Surrogate-model predictions for materials that may not exist.

monolayer WSi2N4 on TaN(100) by ML-r2SCAN+rVV10 => unrelaxed work of separation 0.76 J/m²
SrGe2O5 (P-1) by ML-r2SCAN => electronic permittivity 3.56
Ag2S3 (Fdd2, orthorhombic), N substitutional on S (NS) by an ML model of the study of a defect (r2SCAN+rVV10, against HSE06's band edges) (remark: further charges may be stable) => defect's formation energy in mid-gap, under the growth that favours it 2.71 eV
RhRuWZn (F-43m, cubic) by ML-HSE06 => estimated band gap 0.00 eV
amorphous Si45Sr42Ti9Ta4 oxide by ML-HSE06 (remark: a learned potential made the glass) => estimated gap with tail states 4.79 eV
Sn3CdCr6Ba4O17 (P21/m, monoclinic) by ML-r2SCAN+U => formation energy -2.31 eV/atom
Zr2Ga/GaSb(001) interface by ML-r2SCAN => interface energy 0.25 J/m²
Rb6K3Cs2FrCl12 (Cc, monoclinic) by ML-r2SCAN => electronic permittivity by r2SCAN 2.30
Zr4PTe5 (C2/m, monoclinic) by ML-r2SCAN+rVV10, quasi-harmonic to first order => mean linear thermal expansion at 300 K by r2SCAN 12.2 10⁻⁶/K
Mn2Fe2O7 (C2/m, monoclinic) by ML-HSE06 => estimated band gap 2.54 eV
WSi2N4 monolayer/RuO2(110) interface by ML-r2SCAN+rVV10 with HSE06 band edges (remark: this method failed a lab check) => electron barrier 2.06 eV
monolayer SnS on Pt3Sn(111) by ML-r2SCAN+rVV10 with HSE06 band edges (remark: this method failed a lab check) => electron barrier 1.07 eV
N-terminated MoN(11−20)/AgMg(110) interface by ML-r2SCAN+rVV10 (remark: this method failed a lab check) => work of separation 1.45 J/m²
CdAg2SiS4 (I-42m, tetragonal), Mn substitutional on Ag (MnAg) by an ML model of the study of a defect (r2SCAN, against HSE06's band edges) (remark: further charges may be stable) => defect's formation energy in mid-gap, under the growth that favours it 0.37 eV
InCd2NaS4 (R32, rhombohedral) by ML-DD-r2SCANH with spin-orbit coupling => estimated band gap 3.20 eV
Au2Bi/AlN(000-1) interface by ML-r2SCAN => interface energy 1.57 J/m²
BaGeIrO5 (C2/c) by ML-r2SCAN => formation energy -1.83 eV/atom
TiSbSe (Immm), neutral Ti vacancy, Ti-rich by ML-r2SCAN+rVV10 => formation energy 3.50 eV
MoNiNb metallic glass (atomic ratio Mo:Ni:Nb = 79:16:5) by ML-r2SCAN (remark: a learned potential made the glass) => density 9.78 g/cm³
Sr4Ta4AsP3O8 (Cc), at 300 K by ML-r2SCAN => isotopically pure lattice thermal conductivity 3.3 W/(m K)
Ra2CaAu4O10 (Pm) by ML-r2SCANh => electronic permittivity 4.79
InHf3YCa3O12 (Ia-3d, cubic), calcium–indium anti-site defect pair, charge: 0 by ML-r2SCAN => energy to exchange two nearby atoms 1.22 eV
Cs3Pt (P-62m) by ML-r2SCAN => plasma frequency 1.75 eV
Al2VTi3C2(11-20) surface (P3m1, trigonal) by ML-r2SCAN => surface energy 2.41 J/m2